Output of a DFT surrogate for possibly hypothetical materials:

[ML-r2SCAN meta-GGA] AuIn4Ni (101) in No. 123: E_surf = 0.83 J/m2